| Formula | Space group | Method | Average speed of sound [km s⁻¹] |
|---|---|---|---|
| tetragonal BY3Zn3 | I-4m2 | ML-DFT-r2SCAN | 2.92 |